Output of a DFT surrogate (not simulated directly)

We ran ML-DFT-r2SCAN on Sr at infinite dilution in silver (Ag) [Fm-3m] and found that its enthalpy of solution from the pure element is 0.2 eV.
We ran ML-r2SCAN+rVV10 with HSE06 band edges on F-43m GaSb(110) grown on R-3 ScCl3(0001) and found that its ΔE_v (GaSb relative to ScCl3) is 4.1 eV.